# ML estimates

Ba2SnPdRh in I4/mmm, no. 139 by ML-DFT (r2SCAN) => ωp 2.69 eV